| Compound | Space group | Case | Functional | Remark | Result |
|---|---|---|---|---|---|
| orthorhombic LuAsTe | Pnma | - | ML-r2SCAN+rVV10 | - | energy distance from the lowest conduction band to the next 0.1 eV |
| orthorhombic C15H19NO2 | Pmn2_1 | - | ML-DD-r2SCANH with spin-orbit coupling | - | smallest vertical gap relative to the band gap Eg, both from DD-r2SCANH 0.03 eV |
| monoclinic Al-Cu-Sn-Pd compound Al6Cu7Sn4Pd10 | C2/m | - | ML-r²SCAN | - | absorptive part of the interband relative permittivity at 2 eV 13 |
| tetragonal Mg-Cu-Ag compound Mg4Cu3Ag | P4/mmm | - | ML-r²SCAN | - | spin polarization P at the Fermi energy -3 % |
| amorphous BO1.27N0.16 | - | - | ML-r2SCAN+rVV10 | a learned potential made the glass | average bond length 1.45 Å |
| cubic Ti-Co-Zn compound TiCo2Zn | Fm-3m | - | ML-r²SCAN | - | reflectance at a wavelength of 550 nm 53 % |
| monoclinic Au3H4RbN7O | P2_1 | - | ML-r2SCAN+rVV10 | - | predicted dE_g^dir/d ln V 1.6 eV |
| trigonal LiInCaCl6 (lithium indium calcium chloride) | P-31c | - | ML-r2SCAN+rVV10 shifted to the HSE06 gap | - | refractive index at a wavelength of 589 nm 1.8 |
| tetragonal BaRh2BP | I4mm | - | ML-r²SCAN | - | real dielectric function ε1(633 nm) 4 |
| tetragonal Gd2Ge2O7 | P4_12_12 | - | ML-r²SCAN | - | log-log slope of magnetic moment versus volume 0.0 |
| cubic ZnIn2Te4 (zinc indium telluride) | Fd-3m | (100) slab, from the bulk band edges | ML-HSE06 | - | electron affinity (EA) 4.9 eV |
| tetragonal Al-Ga-Ir-Pt compound Al15Ga5IrPt3 | I4/mcm | - | ML-r²SCAN | - | elastic modulus c44 47 GPa |
| tetragonal La2Rh3SiSn4 | P-4m2 | - | ML-r²SCAN | - | absorptive part of the interband relative permittivity at 5 eV 9 |
| rhombohedral Ti2Co2Ir2ZnGa | R3 | - | ML-r²SCAN | - | absorptive part of the interband relative permittivity at 0.75 eV 27 |
| monoclinic BAlO3 | C2/m | calculated at 300 K | ML-r²SCAN | - | wavenumber below which vibrational modes carry 50% of the heat current 158 cm-1 |
| rhombohedral Sc6TeO12 | R-3 | - | ML-r²SCAN | - | elastic modulus c44 91 GPa |
| tetragonal YScO2S | P4mm | - | ML-r²SCAN | - | phonon free energy Fph(50 K) 57 meV atom⁻¹ |
| monoclinic Cs2CeHg2S5 (cesium cerium mercury sulfide) | P2/c | - | ML-r2SCAN+rVV10 | - | predicted Eg^dir (with SOC) 1.0 eV |
| tetragonal W-Tc-Cs compound W2Tc5Cs2 | I4/mmm | - | ML-r²SCAN | - | Young's modulus 53 GPa |
| hexagonal La-In-Au compound LaInAu | P-6m2 | - | ML-r²SCAN | - | mean imaginary part of the interband dielectric function from 800 to 2500 nm 29 |
| tetragonal Ag20Sb3Te2Se10S15 | I4/m | - | ML-r²SCAN | - | absorptive part of the interband relative permittivity at 2 eV 5.9 |
| In2TeO5 | Pnma | - | ML-r²SCAN | - | optical index n 2.2 |
| Re6H16CdN2O11 | C2/c | - | ML-r2SCAN with spin–orbit coupling | - | valence-band spin-splitting constant 0.000 eV Å |
| BaIn2Te4 | P1 | - | ML-r2SCAN and r2SCAN+rVV10 | - | sub-gap reflectivity R 0.22 |
| monoclinic Mg2MnAu2V3O2(PO4)4(OH)F | Pm | - | ML-r2SCAN+U | - | magnetisation μ0M 0.14 T |
| orthorhombic Nb-Au-Ga-Al compound NbAuGaAl | Pmmm | - | ML-r²SCAN | - | real dielectric function ε1(633 nm) 8 |
| Mg2Cu2I2NCl | P-1 | - | ML-r²SCAN | - | highest infrared-active longitudinal optical mode frequency 649 cm-1 |
| Pt3Sn(111)/CaTiO3(001) | - | - | ML-r2SCAN+rVV10 | this method failed a lab check | Young's contact angle 118 deg |
| SrAg2GeSe5 | I222 | - | ML-r2SCAN+rVV10 shifted to the HSE06 gap | - | photon energy at which the direct absorption coefficient reaches 10 μm⁻¹ 1.5 eV |
| trigonal Sm-Ru-Sn compound Sm2Ru3Sn | P-3m1 | - | ML-r²SCAN | - | absorptive part of the interband relative permittivity at 3 eV 15 |
| trigonal Ho6Al4Ga3Co3Sb3 | P3m1 | - | ML-r²SCAN | - | Poisson coefficient 0.22 |
| Lu5O7 | Cm | - | ML-r2SCAN+U shifted to the HSE06 gap | - | photon energy at which the direct absorption coefficient reaches 10 μm⁻¹ 2.2 eV |